Surrogate-model predictions

monoclinic Sr₂Ru₃O₁₀(100) on an orthorhombic NiGe(001) substrate by estimated r2SCAN+rVV10 => ideal work of separation (W_sep) 1.79 J/m^2
Pm-3m FeCo(110) on Pmn21 TaIrTe4(001) by estimated r2SCAN+rVV10 => ideal work of separation (W_sep) 1.44 J/m^2
A15 Nb₃Au(100) on a trigonal Tm₂O₂S(011̄1) substrate by estimated r2SCAN+rVV10 (remark: this method failed a lab check: work of separation) => ideal work of separation (W_sep) 2.1 J/m^2
chalcopyrite CuInTe₂(110) on a cubic SnF₃(110) substrate by estimated r2SCAN+rVV10 => ideal work of separation (W_sep) 0.42 J/m^2
cubic GaSb(110) on a tetragonal MgSiAs₂(100) substrate by estimated r2SCAN+rVV10 => ideal work of separation (W_sep) 0.87 J/m^2
I4/mcm Mo2B(001) on P4/mmm CoPt(001) by estimated r2SCAN+rVV10 => ideal work of separation (W_sep) 5.68 J/m^2
Cmcm V2B3(010) on P63/mmc Ho(10-10) by estimated r2SCAN+rVV10 => ideal work of separation (W_sep) 3.69 J/m^2
bcc Na(110) on a tetragonal HfSiS(001) substrate by estimated r2SCAN+rVV10 => ideal work of separation (W_sep) 0.73 J/m^2